Surrogate-model predictions

Compound & Symmetry & Case & Theory & Remark & Result \\
\hline
wurtzite GaN & - & Mn–O complex ($\mathrm{Mn_{Ga}}$–$\mathrm{O_{i}}$) & ML-estimated HSE06 hybrid DFT & shallow levels aren't counted & E$_{c}$ − ε(0/+) 2.41 eV \\
monoclinic HfO$_{2}$ & #14 & Ti–W complex ($\mathrm{Ti_{Hf}}$–$\mathrm{W_{Hf}}$) & ML-HSE06 hybrid DFT & shallow levels aren't counted & E$_{c}$ − ε(2-/-) 0.61 eV \\
C & #227 & Mg–Se complex ($\mathrm{Mg_{C}}$–$\mathrm{Se_{C}}$) & ML-estimated HSE06 hybrid DFT & shallow levels aren't counted & E$_{c}$ − ε(0/+) 3.7 eV \\
Si-I & - & Bi–Li complex ($\mathrm{Bi_{Si}}$–$\mathrm{Li_{i}}$) & estimated HSE06 hybrid DFT & shallow levels aren't counted & E$_{c}$ − ε(+/2+) 0.36 eV \\
corundum (Al$_{2}$O$_{3}$) & - & Mg–Re complex ($\mathrm{Mg_{Al}}$–$\mathrm{Re_{Al}}$) & ML-estimated HSE06 hybrid DFT & shallow levels aren't counted & E$_{c}$ − ε(3-/2-) 0.26 eV \\
4H-SiC & - & Sb–W complex ($\mathrm{Sb_{Si}}$–$\mathrm{W_{C}}$) & estimated HSE06 hybrid DFT & shallow levels aren't counted & E$_{c}$ − ε(+/2+) 1.49 eV \\
bixbyite In2O3 & Ia-3 & Be on In's site next to interstitial O & ML-estimated HSE06 hybrid DFT & shallow levels aren't counted & E$_{c}$ − ε(0/+) 1.23 eV \\
HfSiO$_{4}$ & #141 & B–Be complex ($\mathrm{B_{Si}}$–$\mathrm{Be_{Si}}$) & ML-estimated HSE06 hybrid DFT & shallow levels aren't counted & E$_{c}$ − ε(3-/2-) 4.82 eV \\